Estimated by a model fitted to DFT

[surrogate r2SCAN+rVV10] F-43m InP(100) on R-3m NiCl2(0001): work of separation = 0.26 J/m²
[surrogate r2SCAN+rVV10] rhombohedral rubidium iodate (11-20) on tetragonal copper aluminum disulfide (110): work of separation = 0.86 J/m²
[surrogate r2SCAN+rVV10] PbFCl-type calcium hydride bromide (001) on tetragonal barium calcium tungstate (110): work of separation = 0.31 J/m²
[surrogate r2SCAN+rVV10] tetragonal titanium diantimonide (112) on CsCl-type YbIn (111): work of separation = 1.8 J/m²
[surrogate r2SCAN+rVV10] monoclinic cobalt monogermanide (110) on cubic MgAu (100): work of separation = 2.45 J/m²
[surrogate r2SCAN+rVV10] Pmmn RuB2(001) on P6/mmm HfB2(10-11): work of separation = 3.76 J/m²
[surrogate r2SCAN+rVV10] tetragonal tin (110) on NaCl-type lithium hydride (100) (remark: this method failed a lab check: work of separation): work of separation = 0.36 J/m²
[surrogate r2SCAN+rVV10] perovskite Ti3AlN (110) on rhombohedral bismuth (0001): work of separation = 2.42 J/m²